Within ML-r2SCAN, C2 Mg3 N2 O8 Ti2 in C2/c, monoclinic is found to have a bulk modulus of 125 GPa.